Estimates, from a fitted model

For each compound: ML-estimated band-gap energy [eV]; ML-estimated shear modulus [GPa]; ML-estimated thermal conductivity κ [W/mK]
cubic Cs3PrBr1.5Cl4.5 (No. 225) 5.96 6.7 0.53
Nd2H4Pt2O9 2.52 43.2 2.68
SmCd3As3 (P63/mmc) 0.43 29.6 2.02
LiH3.96Na0.04CPO3 7.21 11.6 1.60
monoclinic VTl2AgS4 (No. 14) 1.54 10.0 0.467
Si0.9Ge0.1O2 7.74 41.7 4.06
KBiC4S4N4 2.96 8.6 1.43
RbPr2AgS4 2.12 24.7 1.25
HgBi4Br3ClO5 2.63 21.1 0.62
Sc2SeS2 2.00 36.0 4.39
Cu1.66Ag0.34ZnSnS4 1.48 27.8 2.33
ZnPbTeO6 2.37 54 5.6
Cs2Ba3Tb2Mo2O13 2.82 38.8 1.06
HoNb0.8Ta0.2O4 4.72 71 2.42
Ca0.16Eu0.84Se 2.05 29.7 1.87
In0.16Tm0.84VO4 3.42 51 5.3